Estimated by a model fitted to DFT

Formula & Theory & Remark & Work of separation [J/m^2] \\
\hline
orthorhombic HfSi (210) on a pyrochlore Bi$_2$Ru$_2$O$_7$ (100) substrate & surrogate r2SCAN+rVV10 & - & 2.83 \\
tetragonal Ni$_2$B (101) on a rhombohedral NaYS$_2$ (10$\bar{1}$4) substrate & surrogate r2SCAN+rVV10 & this method failed a lab check: work of separation & 1.5 \\
L12 ScRh$_3$ (111) on a hexagonal NbN (10$\bar{1}$0) substrate & surrogate r2SCAN+rVV10 & - & 3.07 \\
trigonal ZrTe$_2$ (0001) on a zircon-type ZrSiO$_4$ (100) substrate & surrogate r2SCAN+rVV10 & this method failed a lab check: work of separation & 0.28 \\